## amorphous Ti0.7Ta0.3O1.56N0.39/GaSb stack
ML-r2SCAN with hybrid band edges results
remark: a learned potential made the glass; this method failed a lab check
conduction-band offset ΔEc (Ti0.7Ta0.3O1.56N0.39 minus GaSb): 0.66 eV

## Na2ZnGeO4 in Pna21, Al on Zn's site, in the growth that favours it most
ML-r2SCAN with HSE06 band edges results
remark: further charges may be stable
formation energy with the Fermi level at midgap: -0.84 eV